Estimates, from a fitted model

For each compound: ML-estimated unit-cell parameter c [nm]; ML-estimated volume per atom V₀ [Å³ per atom]; ML-estimated coefficient of thermal conductivity [W/(m K)]
ErZnAs2Ag (P-3m1), 0.63 20.7 1.66
Bi2TeBr0.9I0.1 (R-3m, no. 166), 3.07 34.6 0.56
Ba2Cr3O2Ta2 (I4/mmm, no. 139), 1.24 18.38 2.83
La0.3Ce0.7VGe3 (P63/mmc), 0.67 19.04 2.30
Sr0.82K0.18O2 (I4/mmm), 1.04 14.67 1.55
NaO9S2Sr3 (P63/mmc, no. 194), 1.21 13.48 1.34
YbZnPO (R-3m), 2.00 15.91 3.83
AlIrTm (P-62m, no. 189), 0.432 18.45 16.3